Source of all values: a machine-learned model estimating the named method's output, not calculations or measurements. Some random noise has been added.

In the case of substitutional Te on the Ge site at the junction of Ru and Ge(111) (remark: an idealized interface), the dopant segregation energy (positive if the dopant prefers the semiconductor interior to every interface site) from ML-r2SCAN is -2.7 eV.
ML-r2SCAN puts the interface segregation energy (lowest-energy interface site minus semiconductor bulk site) for interstitial Pd sitting between the Ni2In3 film and the Si(001) surface (remark: an idealized interface) at -1.36 eV.
Method: ML-r2SCAN; property: best-site segregation energy; structure: interstitial C at an interface site in the TaN/Ge(111) stack (remark: an idealized interface); value: about -2.04 eV.
The value we adopt for the ML-r2SCAN dopant segregation energy (positive if the dopant prefers the semiconductor interior to every interface site) of the F interstitial at the boundary between Si(111) and a film of Pt2Ge (remark: an idealized interface) is -0.70 eV.
According to ML-r2SCAN, the best-site segregation energy (interface minus semiconductor interior) for Sn substituting for Si at an interface site in the Pt2Ge/Si(001) stack (remark: an idealized interface) equals -0.66 eV.
Turning to Sn at a site normally held by Si where Mo meets Si(001) (remark: an idealized interface), the ML-r2SCAN best-site segregation energy (interface minus semiconductor interior) amounts to -0.1 eV.
